Estimates, from a fitted model

# ML-estimated band gap [electronvolts]; ML-estimated high-frequency dielectric constant
Dy₂Mn₃P₄S₁₆: 2.44, 5.8
In0.25Ga0.75As: 1.09, 11.2
tin calcium selenide Sn₀.₄₆Ca₀.₅₄Se: 1.07, 10.9
Cu₁.₈₅Zn₁.₁Sn₀.₈Ge₀.₂S₄.₁: 1.56, 7.3
cesium rubidium chloride Cs₀.₂Rb₀.₈Cl: 8.07, 2.28
GaAs₀.₂N₀.₈: 1.93, 6.4
RbH₂(BrO₃)₃: 5.15, 2.97
K₁.₃Rb₀.₇ZnSn₂Se₆: 2.00, 5.3
CdSeCl: 2.63, 5.1
SnSbAsSe₄: 0.87, 24.6
cesium cadmium indium sulfide CsCd₄In₅S₁₂: 2.40, 5.7
Na₃Sb₀.₉P₀.₁ [#194]: 1.10, 7.3
H₈Ge₁₁: 1.80, 9.3
calcium strontium bismuth nitride Ca₀.₃Sr₂.₇BiN: 0.88, 9.0
Sr₄Mg₂Ga₂Mo₂O₁₅: 3.16, 3.83
lead tin sulfide Pb₀.₈₆Sn₀.₁₄S: 0.64, 17.0